# Estimates from a network trained on simulations for possibly hypothetical materials (not simulated directly)

According to ML-r2SCAN, CdC₂Br₂ (R3̄m) has a formation energy from the elements of -0.48 eV per atom. According to ML-r²SCAN+U, Ti₂FrBr₇ (P2₁/m) has a formation energy from the elements of -1.58 eV per atom. According to ML-r2SCAN, AlBe₂LiS₄ (I4̄) has a formation energy from the elements of -1.30 eV per atom. According to ML-r2SCAN, InPd₃Sr₃ (C2/m) has a formation energy from the elements of -0.63 eV per atom. At the ML-r²SCAN+rVV10 level, Be₄KSb₂As (P4/mmm) shows a formation energy from the elements of -0.17 eV per atom. At the ML-r²SCAN+rVV10 level, ScLi₃I₆ (P31m) shows a formation energy from the elements of -1.40 eV per atom. According to ML-r2SCAN, Rb2LiAs2 (Cmcm) has a formation energy from the elements of -0.60 eV per atom. At the ML-r²SCAN+U level, Ni₂BiLiO₄ (P4/nmm) shows a formation energy from the elements of -1.34 eV per atom. According to ML-r2SCAN, Sc2Sn (I4/mcm) has a formation energy from the elements of -0.57 eV per atom. According to ML-r²SCAN+rVV10, Sr₃EuCO₃Cl₇ (Cmcm) has a formation energy from the elements of -2.64 eV per atom. At the ML-r2SCAN level, BiCo₄Th₂K₂P₃ (P3̄m1) shows a formation energy from the elements of -0.66 eV per atom. According to ML-r2SCAN, Y₃PdSc₃ (I4̄2d) has a formation energy from the elements of -0.21 eV per atom.